Machine-learning estimates, not calculations

With ML-estimated HSE06, we obtain for a complex of beryllium replacing a hafnium atom and a titanium atom occupying a hafnium site in monoclinic HfO2 (P21/c) (remark: shallow levels aren't counted) a -3/-4 thermodynamic level (from VBM) of 5.64 eV.